Machine-learning estimates for real and hypothetical materials (not simulated directly)

ML-HSE06 with spin–orbit coupling run on SiGe (Ge content 25%)/SiGe (Ge content 71.875%) interface on GaAs(110) (remark: this method failed a lab check) finished: Ev(first layer) - Ev(second layer) = -0.26 eV
ML-HSE06 with spin–orbit coupling run on InGaAs (In content 12.5%)/In₀.₄₃₇₅Al₀.₅₆₂₅As₀.₃₇₅P₀.₆₂₅ interface on GaAs(001) (remark: this method failed a lab check) finished: Ev(first layer) - Ev(second layer) = 0.59 eV
ML-HSE06 with spin–orbit coupling run on ZnSSe (Se content 87.5%)/In₀.₅Al₀.₃₁₂₅Ga₀.₁₈₇₅P interface on GaAs(001) (remark: this method failed a lab check) finished: Ev(first layer) - Ev(second layer) = -0.31 eV
ML-HSE06 with spin–orbit coupling run on AlGaAs (Al content 18.75%)/Ge interface on AlAs(001) (remark: this method failed a lab check) finished: Ev(first layer) - Ev(second layer) = -0.70 eV
ML-HSE06 with spin–orbit coupling run on InGaAs (In content 87.5%)/InAlAs (In content 56.25%) interface on InP(001) (remark: this method failed a lab check) finished: Ev(first layer) - Ev(second layer) = 0.33 eV
ML-HSE06 with spin–orbit coupling run on In0.9375Ga0.0625As/In0.6875Al0.3125As0.125P0.875 on GaP(110) (remark: this method failed a lab check) finished: Ev(first layer) - Ev(second layer) = 0.80 eV
ML-HSE06 with spin–orbit coupling run on AlAsSb (Sb content 25%)/In₀.₅₆₂₅Al₀.₀₆₂₅Ga₀.₃₇₅As interface on InP(001) (remark: this method failed a lab check) finished: Ev(first layer) - Ev(second layer) = -0.14 eV
ML-HSE06 with spin–orbit coupling run on AlP/In₀.₀₆₂₅Al₀.₂₅Ga₀.₆₈₇₅As interface on Si₀.₂₁₈₇₅Ge₀.₇₈₁₂₅(001) (remark: this method failed a lab check) finished: Ev(first layer) - Ev(second layer) = -0.83 eV
ML-HSE06 with spin–orbit coupling run on In₀.₅Al₀.₀₆₂₅Ga₀.₄₃₇₅As/In₀.₄₃₇₅Al₀.₁₂₅Ga₀.₄₃₇₅As interface on InP(001) (remark: this method failed a lab check) finished: Ev(first layer) - Ev(second layer) = 0.02 eV
ML-HSE06 with spin–orbit coupling run on In0.6875Al0.125Ga0.1875As0.875Sb0.125/GaAs on GaSb(001) (remark: this method failed a lab check) finished: Ev(first layer) - Ev(second layer) = -0.21 eV
ML-HSE06 with spin–orbit coupling run on In₀.₀₆₂₅Al₀.₉₃₇₅As₀.₂₅Sb₀.₇₅/CdSe interface on InP(001) (remark: this method failed a lab check) finished: Ev(first layer) - Ev(second layer) = 1.15 eV
ML-HSE06 with spin–orbit coupling run on Al0.3125Ga0.6875As0.0625P0.9375/AlP on GaP0.8125Sb0.1875(001) (remark: this method failed a lab check) finished: Ev(first layer) - Ev(second layer) = 0.46 eV
ML-HSE06 with spin–orbit coupling run on InAlAs (In content 68.75%)/AlGaAs (Al content 93.75%) interface on Al₀.₉₃₇₅Ga₀.₀₆₂₅As(001) (remark: this method failed a lab check) finished: Ev(first layer) - Ev(second layer) = 0.59 eV
ML-HSE06 with spin–orbit coupling run on In₀.₄₃₇₅Al₀.₅₆₂₅As₀.₅Sb₀.₅/In₀.₃₇₅Al₀.₆₂₅As₀.₈₇₅Sb₀.₁₂₅ interface on InAs(001) (remark: this method failed a lab check) finished: Ev(first layer) - Ev(second layer) = 0.12 eV
ML-HSE06 with spin–orbit coupling run on Si0.1875Ge0.8125/Si0.8125Ge0.1875 on Si(001) (remark: this method failed a lab check) finished: Ev(first layer) - Ev(second layer) = 0.66 eV
ML-HSE06 with spin–orbit coupling run on ZnCdSe (Zn content 81.25%)/Zn₀.₈₁₂₅Mg₀.₁₈₇₅S₀.₇₅Te₀.₂₅ interface on In₀.₃₁₂₅Al₀.₆₈₇₅As₀.₇₅P₀.₂₅(001) (remark: this method failed a lab check) finished: Ev(first layer) - Ev(second layer) = -0.14 eV
ML-HSE06 with spin–orbit coupling run on Zn₀.₅₆₂₅Mg₀.₄₃₇₅S₀.₃₇₅Te₀.₆₂₅/Al₀.₄₃₇₅Ga₀.₅₆₂₅As₀.₁₂₅Sb₀.₈₇₅ interface on GaSb(001) (remark: this method failed a lab check) finished: Ev(first layer) - Ev(second layer) = -1.02 eV
ML-HSE06 with spin–orbit coupling run on GaSb/In₀.₉₃₇₅Ga₀.₀₆₂₅As₀.₈₁₂₅P₀.₁₈₇₅ interface on Hg₀.₆₂₅Mg₀.₃₇₅S(001) (remark: this method failed a lab check) finished: Ev(first layer) - Ev(second layer) = 0.82 eV
ML-HSE06 with spin–orbit coupling run on InAsP (P content 43.75%)/AlAsSb (Sb content 62.5%) interface on GaAs₀.₁₈₇₅Sb₀.₈₁₂₅(001) (remark: this method failed a lab check) finished: Ev(first layer) - Ev(second layer) = -0.20 eV
ML-HSE06 with spin–orbit coupling run on InGaAs (In content 43.75%)/Al₀.₄₃₇₅Ga₀.₅₆₂₅As₀.₁₂₅Sb₀.₈₇₅ interface on AlSb(001) (remark: this method failed a lab check) finished: Ev(first layer) - Ev(second layer) = -0.12 eV
ML-HSE06 with spin–orbit coupling run on HgCdTe (Hg content 68.75%)/Hg₀.₂₅Zn₀.₂₅Cd₀.₅Te interface on InSb(001) (remark: this method failed a lab check) finished: Ev(first layer) - Ev(second layer) = 0.14 eV
ML-HSE06 with spin–orbit coupling run on AlSb/HgZnTe (Hg content 50%) interface on ZnTe(001) (remark: this method failed a lab check) finished: Ev(first layer) - Ev(second layer) = -0.08 eV
ML-HSE06 with spin–orbit coupling run on SiGe (Ge content 90.625%)/GaAsP (P content 37.5%) interface on GaAs(110) (remark: this method failed a lab check) finished: Ev(first layer) - Ev(second layer) = 0.65 eV
ML-HSE06 with spin–orbit coupling run on Si0.71875Ge0.21875Sn0.0625/Si0.3125Ge0.6875 on Ge(001) (remark: this method failed a lab check) finished: Ev(first layer) - Ev(second layer) = -0.18 eV
ML-HSE06 with spin–orbit coupling run on SiGe (Ge content 18.75%)/Si interface on Si₀.₅₃₁₂₅Ge₀.₄₆₈₇₅(110) (remark: this method failed a lab check) finished: Ev(first layer) - Ev(second layer) = 0.10 eV
ML-HSE06 with spin–orbit coupling run on Hg₀.₃₇₅Cd₀.₄₃₇₅Mg₀.₁₈₇₅S₀.₅₆₂₅Se₀.₂₅Te₀.₁₈₇₅/InAlAs (In content 43.75%) interface on GaSb(001) (remark: this method failed a lab check) finished: Ev(first layer) - Ev(second layer) = -0.49 eV
ML-HSE06 with spin–orbit coupling run on CdSSe (Se content 12.5%)/AlPSb (Sb content 87.5%) interface on GaSb(001) (remark: this method failed a lab check) finished: Ev(first layer) - Ev(second layer) = -1.39 eV
ML-HSE06 with spin–orbit coupling run on In0.9375Ga0.0625As/AlAs0.6875Sb0.3125 on AlP(001) (remark: this method failed a lab check) finished: Ev(first layer) - Ev(second layer) = 0.26 eV
ML-HSE06 with spin–orbit coupling run on SiGe (Ge content 18.75%)/Si interface on GaAs(110) (remark: this method failed a lab check) finished: Ev(first layer) - Ev(second layer) = 0.11 eV
ML-HSE06 with spin–orbit coupling run on InGaAs (In content 6.25%)/AlAsSb (Sb content 12.5%) interface on GaSb(001) (remark: this method failed a lab check) finished: Ev(first layer) - Ev(second layer) = 0.40 eV
ML-HSE06 with spin–orbit coupling run on GaAsSb (Sb content 31.25%)/Al₀.₁₂₅Ga₀.₈₇₅As₀.₈₇₅P₀.₁₂₅ interface on Ge(110) (remark: this method failed a lab check) finished: Ev(first layer) - Ev(second layer) = 0.62 eV
ML-HSE06 with spin–orbit coupling run on In0.1875Al0.125Ga0.6875As0.9375P0.0625/Zn0.6875Mg0.3125Se on InP(110) (remark: this method failed a lab check) finished: Ev(first layer) - Ev(second layer) = 1.16 eV